A fitted model's guesses for materials that may not exist

Within ML-r²SCAN with HSE06 band edges, Cu on Be's site in BeTe (F-43m) (remark: further charges may be stable) is found to have a trap level E_t − E_v (0/-) of 0.56 eV.
An aluminum-on-nitrogen antisite defect (AlN) in hexagonal aluminum nitride (P6_3mc, hexagonal) was studied in ML-r²SCAN with HSE06 band edges (remark: further charges may be stable), where its trap level E_t − E_v (0/-) equals 4.04 eV.
Within ML-r²SCAN+rVV10 with HSE06 band edges, an antimony substitutional on selenium (SbSe) in triclinic GaSe2 (gallium selenide) (P1, triclinic) (remark: further charges may be stable) is found to have a trap level E_t − E_v (0/-) of 0.96 eV.
A phosphorus substitutional on sulfur (PS) in cubic BiRhS (bismuth rhodium sulfide) (P2_13, cubic) was studied in ML-HSE06 (remark: further charges may be stable), where its trap level E_t − E_v (0/-) equals 0.00 eV.
Within ML-DD-RSH-CAM, a nickel substitutional on oxygen (NiO) in orthorhombic Sr2ZnPdO5 (strontium zinc palladium oxide) (Cmc2_1, orthorhombic) (remark: further charges may be stable) is found to have a trap level E_t − E_v (0/-) of 2.32 eV.
Zr on Sc's site in Mg3ScN3 (I4132) was studied in ML-r²SCAN with HSE06 band edges (remark: further charges may be stable), where its trap level E_t − E_v (0/-) equals 2.71 eV.
A carbon substitutional on oxygen (CO) in rhombohedral Al3Cr4TiO12 (aluminum chromium titanium oxide) (R-3, rhombohedral) was studied in ML-HSE06 (remark: further charges may be stable), where its trap level E_t − E_v (0/-) equals 1.53 eV.
Within ML-HSE06, a magnesium vacancy defect (VMg) in triclinic ordered Mg0.5Cd0.5Te0.75Se0.125S0.125 (P-1, triclinic) (remark: further charges may be stable) is found to have a trap level E_t − E_v (0/-) of 0.84 eV.
Within ML-HSE06, Be vacancy in MgBeZn2Se2O2 (Pna21) (remark: further charges may be stable) is found to have a trap level E_t − E_v (0/-) of 0.93 eV.
Within ML-HSE06, a silver substitutional on selenium (AgSe) in rhombohedral ordered Mg0.5Zn0.5Te0.5Se0.5 (R3m, rhombohedral) (remark: further charges may be stable) is found to have a trap level E_t − E_v (0/-) of 1.51 eV.
A carbon substitutional on oxygen (CO) in triclinic LiSi3BO8 (P1, triclinic) was studied in ML-HSE06 (remark: further charges may be stable), where its trap level E_t − E_v (0/-) equals 4.04 eV.
Au vacancy in Zr2Pt2AuSb (I-42d) was studied in ML-DD-RSH-CAM (remark: further charges may be stable), where its trap level E_t − E_v (0/-) equals 0.36 eV.
K vacancy in KHoMgTe3 (Cmcm) was studied in ML-r²SCAN+rVV10 with HSE06 band edges (remark: further charges may be stable; 4f levels left out), where its trap level E_t − E_v (0/-) equals 0.10 eV.
Within ML-r²SCAN+rVV10 with HSE06 band edges, a chromium substitutional on magnesium (CrMg) in orthorhombic ordered MgSe0.75S0.25 (Pmn2_1, orthorhombic) (remark: further charges may be stable) is found to have a trap level E_t − E_v (0/-) of 3.08 eV.
Within ML-r²SCAN with HSE06 band edges, H vacancy in EuB12H12 (P-1) (remark: further charges may be stable) is found to have a trap level E_t − E_v (0/-) of 2.18 eV.
Within ML-HSE06, S on As's site in LaAs2 (P21/c) (remark: further charges may be stable) is found to have a trap level E_t − E_v (0/-) of 0.19 eV.
An oxygen vacancy defect (VO) in orthorhombic Sr4ScTaO8 (strontium scandium tantalum oxide) (Cmmm, orthorhombic) was studied in ML-r²SCAN with HSE06 band edges (remark: further charges may be stable), where its trap level E_t − E_v (0/-) equals 4.70 eV.
Within ML-r²SCAN with HSE06 band edges, the arsenic self-interstitial (As(i)) in xenotime-type gadolinium arsenate (remark: further charges may be stable) is found to have a trap level E_t − E_v (0/-) of 4.32 eV.
Within ML-r²SCAN with HSE06 band edges, Ti vacancy in TiHf3O8 (P-1) (remark: further charges may be stable) is found to have a trap level E_t − E_v (0/-) of 1.57 eV.
Br on Se's site in GaSe (R3m) was studied in ML-r²SCAN+rVV10 with HSE06 band edges (remark: further charges may be stable), where its trap level E_t − E_v (0/-) equals 1.32 eV.
Within ML-DD-RSH-CAM, Tl on Sn's site in BeAg2Sn4Se7 (R3) (remark: further charges may be stable) is found to have a trap level E_t − E_v (0/-) of 0.09 eV.
Within ML-r²SCAN with HSE06 band edges, N on O's site in TmMoO4F (C2/m) (remark: further charges may be stable; 4f levels left out) is found to have a trap level E_t − E_v (0/-) of 2.50 eV.
Within ML-r²SCAN with HSE06 band edges, an aluminum substitutional on silicon (AlSi) in monoclinic CaZnSi2O6 (C2/c, monoclinic) (remark: further charges may be stable) is found to have a trap level E_t − E_v (0/-) of 1.39 eV.
Interstitial H in ScInF4 (C2/c) was studied in ML-r²SCAN with HSE06 band edges (remark: further charges may be stable), where its trap level E_t − E_v (0/-) equals 1.87 eV.